The (103) surface of SrPd4Ag8 [I4/mmm] was studied in ML-r²SCAN, where its surface energy equals 1.09 J/m².
A (100) slab of Cr3As7 [No. 229] was studied in ML-r²SCAN, where its surface energy equals 0.71 J/m².
Within ML-r²SCAN+rVV10, BiPo2 [No. 164] is found to have a predicted band gap of 0.00 eV.
Ga6Ge25Se11Te58 glass was studied in ML-r²SCAN+D3 (remark: a learned potential made the glass), where its predicted gap without tail states equals 1.00 eV.
Within ML-r²SCAN+rVV10, a (10-2) slab of Rb4B6As3Se9 [No. 2] is found to have an ionization energy of 4.60 eV.
CuYCaS3 [No. 63] was studied in ML-r²SCAN and HSE06, where its static dielectric constant equals 14.8.
Within ML-r²SCAN and r²SCAN+rVV10, C10H8N4S [No. 154] is found to have an electronic permittivity of 3.18.
Within ML-r²SCAN, the (105) surface of Be8AlY7Sb16 [I-4] is found to have a surface energy of 0.66 J/m².
Within ML-r²SCAN+rVV10 with HSE06 band edges, Ru(0001) on CaMoO4(112) (scheelite structure) is found to have an electron barrier of 0.81 eV.
Within ML-r²SCAN+rVV10 with HSE06 band edges, Al2O3(0001) [R-3c] with a Te(10-10) [P3_121] overlayer is found to have a valence offset (film less substrate) of 2.46 eV.
Pt2Ge in contact with SiGe(110) was studied in ML-r²SCAN, where its interface energy equals -0.25 J/m².
The point defect N_O in Nb3TiO6 [No. 148] (under the most favorable growth conditions for the defect) was studied in ML-r²SCAN with HSE06 band edges (remark: further charges may be stable), where its formation energy with Fermi level in mid gap equals 0.94 eV.